Surrogate-model predictions

Crystal & System & Theory & Remark & Transition level above valence band (-1/-3) [eV] \\
\hline
polar orthorhombic HfO2 & substitutional Sn on the Hf site and Y at a site normally held by Hf on neighbouring sites & ML-predicted HSE06 & shallow levels aren't counted & 4.8 \\